* Sr2YNpO6 (space group P21/c): ML-DFT-r2SCAN ferromagnetic stabilization energy relative to the lowest competing magnetic order 1 meV per magnetic atom
* CaCoF4 (space group #88): ML-r2SCAN+U valence-band hole effective mass within the ab plane 27.0 m_e